Surrogate-model predictions (not simulated directly)

Task: estimate the ML-r2SCAN result for CsNaMoO4(110) surface (space group F-43m).
Answer: ionisation energy 6.74 eV

Task: estimate the ML-r2SCAN result for SrNd2Ni2ThO8(102) surface (space group P4/mmm) (remark: 4f levels left out).
Answer: ionisation energy 4.60 eV